Estimated by a model fitted to DFT

Q: What does ML-predicted HSE give for the Fe–Nb complex (Fe$_{\mathrm{Hf}}$–Nb$_{\mathrm{Hf}}$) in ferroelectric orthorhombic hafnium(IV) oxide (remark: shallow levels aren't counted)?
A: The (2-/3-) defect level above the top of the valence band is 4.85 eV.

Task: estimate the ML-HSE result for the Bi–N complex (Bi$_{\mathrm{Si}}$–N$_{\mathrm{i}}$) in 4H-carborundum (remark: shallow levels aren't counted).
Answer: (0/2-) defect level above the top of the valence band 2.86 eV

Q: What does ML-estimated HSE give for B on Mg's site next to interstitial C in MgO in Fm-3m (remark: shallow levels aren't counted)?
A: The (1-/3-) defect level above the top of the valence band is 6.43 eV.

Q: What does ML-estimated HSE give for the Be–Ca complex (Be$_{\mathrm{Ga}}$–Ca$_{\mathrm{Ga}}$) in cubic gallium monophosphide (remark: shallow levels aren't counted)?
A: The (0/1-) defect level above the top of the valence band is 0.13 eV.